Neural-network predictions for known or invented materials

Calculations on a P monovacancy (VP) in GaCa2BaP3 (space group Cc) with ML-hybrid DFT (HSE06) (remark: further charges may be stable) yield a (+/0) CTL above the VBM of 1.41 eV. With ML-r2SCAN with HSE06 band edges, we obtain for the Pd self-interstitial (Pd_i) in BaPdP2O8 (space group R-3) (remark: further charges may be stable) a (+/0) CTL above the VBM of 2.33 eV. Calculations on the O self-interstitial (O_i) in C18H14N2O5 (space group Cmc21) with ML-hybrid DFT (HSE06) (remark: further charges may be stable) yield a (+/0) CTL above the VBM of 0.44 eV. With ML-r2SCAN with HSE06 band edges, we obtain for H at an interstitial site (H_i) in WO3 (space group P-1) (remark: further charges may be stable) a (+/0) CTL above the VBM of 2.96 eV. Calculations on the Ta self-interstitial (Ta_i) in TaAc3O7 (space group Cmcm) with ML-hybrid DFT (HSE06) (remark: further charges may be stable) yield a (+/0) CTL above the VBM of 4.17 eV. With ML-hybrid DFT (HSE06), we obtain for an O monovacancy (VO) in Y2Se3O12 (space group Pbcn) (remark: further charges may be stable) a (+/0) CTL above the VBM of 1.60 eV. With ML-r2SCAN with HSE06 band edges, we obtain for a Si monovacancy (VSi) in AgY3SiS7 (space group P63) (remark: further charges may be stable) a (+/0) CTL above the VBM of 1.15 eV. With ML-r2SCAN with HSE06 band edges, we obtain for a F monovacancy (VF) in BiOF (space group R-3m) (remark: further charges may be stable) a (+/0) CTL above the VBM of 3.35 eV. Calculations on an Al atom occupying a Zn lattice site (AlZn) in ZnSe (space group P63mc) with ML-hybrid DFT (HSE06) (remark: further charges may be stable) yield a (+/0) CTL above the VBM of 2.46 eV. Calculations on a F atom occupying an O lattice site (FO) in GaInZnO4 (space group R3m) with ML-r2SCAN with HSE06 band edges (remark: further charges may be stable) yield a (+/0) CTL above the VBM of 3.02 eV. Calculations on Sb on W's site in Pb3W2O9 (space group C2) with ML-r2SCAN with HSE06 band edges (remark: further charges may be stable) yield a (+/0) CTL above the VBM of 0.56 eV. Calculations on In on the Cu site (InCu) in In2AuCuS4 (space group Fmm2) with ML-hybrid DFT (HSE06) (remark: further charges may be stable) yield a (+/0) CTL above the VBM of 1.64 eV. With ML-r2SCAN+rVV10 with HSE06 band edges, we obtain for an In atom occupying a Cd lattice site (InCd) in Cd3MgTe4 (space group P-43m) (remark: further charges may be stable) a (+/0) CTL above the VBM of 1.93 eV. With ML-DD-RSH-CAM, we obtain for a vanadium monovacancy (v_V) in Ti2Pt2SbV (space group Pm) (remark: further charges may be stable) a (+/0) CTL above the VBM of 0.42 eV. Calculations on a Ni atom occupying an Ag lattice site (NiAg) in SbAgS2 (space group Pnma) with ML-hybrid DFT (HSE06) (remark: further charges may be stable) yield a (+/0) CTL above the VBM of 0.84 eV. With ML-hybrid DFT (HSE06), we obtain for an O atom occupying a Zn lattice site (OZn) in Zn2SeS (space group P3m1) (remark: further charges may be stable) a (+/0) CTL above the VBM of 0.39 eV.